Estimates, from a fitted model

Table. ML-estimated hardness [HV].
Y2.99Nd0.01Ga5O12: 1500
Y$_5$Tl$_3$: 190
AlBaIrSi: 541
Rb$_3$Sn$_{13}$ [Cmcm]: 120
AlH$_9$C$_3$: 160
IrB$_2$: 2000
LiPrSi: 410
Co$_5$Ir: 200
NbAuZr: 450
Fe$_{0.2}$Mn$_{0.8}$CoNiPt: 260
La2Se2.91S0.09: 270
Hf$_{0.406}$In$_{0.609}$S$_2$: 240
SiHgPd$_3$: 410
Nb2Ge0.68As0.32N: 654
GaNiB: 1000
Fe$_2$NiSi$_4$ [Immm]: 1000
LiFe: 120
Mn$_{2.66}$Si$_{0.05}$B$_{1.95}$Rh$_5$ [P4/mbm]: 628
ordered Zr$_{0.2}$Hf$_{0.8}$C: 2700
SrSmAgS3: 230
Gd$_2$PtPb$_2$: 290
Mn0.98DyZn0.02O3: 1400
TiNi8: 350
Tl3AsO3: 110